{"formula": "Sr₂TaSi₂Pd₉", "sg": "P-4m2", "xc": "ML-r²SCAN", "sunlight absorbed by an opaque piece [%]": 44.8}
{"formula": "yttrium aluminium borate", "sg": "R32", "xc": "ML-r²SCAN", "electron polaron binding [meV]": 354}